Surrogate-model predictions

CuAu-I-type platinum manganese (101) grown on hexagonal manganese arsenide (101̄0)
functional: estimated r²SCAN+rVV10
work of separation (WoS): 2.17 J m⁻²